Within ML-r2SCAN+rVV10, RbCaBr3 in Pnma (at 300 K) is found to have a four phonon percent of heat carrying phonons scattering of 24.1.

Within ML-DFT (r2SCAN), Cu2MgGeSe2S2 in C2 (at 300 K) is found to have a four phonon percent of heat carrying phonons scattering of 12.6.

Co3(VO4)2 in P2_1/c (at 300 K) was studied in ML-r2SCAN+U, where its four phonon percent of heat carrying phonons scattering equals 4.05.

La2AcPuO8 in P2/m (at 300 K) was studied in ML-DFT (r2SCAN), where its four phonon percent of heat carrying phonons scattering equals 6.1.